Surrogate-model predictions

| Crystal | System | Theory | Remark | Transition level above valence band (-1/-3) [eV] |
|---|---|---|---|---|
| m-HfO2 | 1NN complex of Sr on the Hf sublattice with substitutional B on the Hf site | ML-HSE06 | shallow levels aren't counted | 2 |